Machine-learning estimates, not calculations

ML-predicted HSE06 run on monoclinic ZrO2, complex of Cl replacing an O atom and interstitial Cr (remark: shallow levels aren't counted) finished: charge transition level (-1/-2) below the conduction band minimum = 0.06 eV
ML-estimated HSE06 run on bixbyite In2O3, Be_In-Si_In complex (remark: shallow levels aren't counted) finished: +1/0 thermodynamic level below the CBM = 1.38 eV
ML-estimated HSE06 run on monoclinic HfO2, interstitial Be next to interstitial O (remark: shallow levels aren't counted) finished: transition level below conduction band (+2/0) = 3.95 eV